Estimates, from a fitted model

Columns: ML-estimated ΔH_f [eV/atom]; ML-estimated highest Raman-active frequency [cm⁻¹]; ML-estimated Debye temperature [K]; ML-estimated mean atomic volume [Å³]
K2SnF6: -2.98 576 257 15.23
Cs4KLuCd2Cl12: -2.15 312 181 31.0
Ba3Mn2Cr6Te3O20: -2.23 769 365 13.44
I41/amd InGa2: -0.01 169 183 21.0
P21/c Ag2TeI6: -0.20 166 113 36.7
Ag3Ca3N5S3Se3: -0.43 940 243 18.97
I4/mmm Al3S: -0.43 390 453 17.78
In54Os17: -0.08 226 262 22.5
Al5Si3: -0.03 378 462 18.01
CdH4F2O2: -1.49 2900 305 9.80
K2ZrH6: -0.43 1510 390 13.55
Fe6Co3TeC6O27: -1.52 1444 481 10.83
GeC: 0.12 772 741 11.92
Ta3Al: -0.16 332 240 17.35
Al0.9Mn0.1O: -2.86 775 715 10.85
C2/m Co2SO5: -1.48 1242 423 11.75
InW3O10: -2.10 1058 276 16.14
ZnInGeO4F: -2.06 863 400 12.37
GeBi6Se10: -0.31 189 173 27.6
B1.6888Y2.5332O: -1.61 644 501 15.59
Si3AuBr3Cl12: -1.10 637 126 29.8
InAg: -0.07 145 175 20.2
Zn3BiPF14: -2.62 751 298 12.89
Ga0.973Te0.98S0.02: -0.54 306 177 29.9